Estimates, from a fitted model

Columns: ML-estimated formation enthalpy [eV/atom]; ML-estimated fusion temperature [K]; ML-estimated bulk modulus [GPa]
Al2GeO5: -2.93, 2000, 155
gadolinium disulfide (GdS2): -1.96, 1800, 86
R-3m Au13O2: 0.06, 1100, 133
Ti1.35V0.65O3: -3.01, 2100, 187
CaNiF4: -3.20, 1500, 87
Fd-3m RhAu2: 0.11, 1500, 196
Cs4Bi2CdBr12: -1.39, 900, 16.3
Ti2AlCu: -0.31, 1500, 116
InY4: -0.36, 1600, 49.8
K3ZnBr5: -1.79, 770, 13.4
CrNiH2O5: -1.37, 920, 56
zinc chromate (ZnCrO4): -1.72, 1100, 77
DyFO: -4.22, 2400, 143
Ta5Ge3: -0.40, 2400, 209
Rh2TiSe0.1Al0.9: -0.95, 2000, 204
Sc1.9Al0.1O3: -3.92, 2600, 187
La3Al2: -0.42, 1200, 48.2
TaGa2: -0.21, 1500, 130
PrSiTe4: -0.82, 1200, 33.1
FePb: 0.16, 1200, 58
H2CrO4: -1.32, 470, 21.0
thallium(III) sulfide (Tl2S3): -0.24, 660, 23.9
NaAg2F6: -1.56, 650, 29.8
SrMoS3: -1.44, 1500, 64
LaCaO3: -3.31, 2200, 106
K3WN3: -0.54, 1100, 38.3
cesium tetrachloroaurate (CsAuCl4): -1.09, 560, 12.1
lutetium(III) selenide (Lu2Se3): -2.02, 2000, 55
MnBr2O6: -0.43, 540, 21.5
Pm-3m Fe3Ir0.01Pt0.99: -0.11, 1600, 143
Si3Fe2: -0.34, 1500, 177
Al6Se7: -0.95, 1300, 31.6